Cd(0001) on MoC(10−10) (tungsten carbide structure) was studied in ML-r2SCAN+rVV10 (remark: this method failed a lab check), where its work of separation W_sep equals 1.7 J m-2.